Output of a DFT surrogate for real and hypothetical materials:

ML-r2SCAN meta-GGA run on Re₃W deposited on hafnium oxide (remark: a learned potential made the glass) finished: unrelaxed work of separation = 2.85 J/m²
ML-r2SCAN meta-GGA run on crystalline NbTi deposited on hafnium oxide (remark: a learned potential made the glass) finished: unrelaxed work of separation = 3.78 J/m²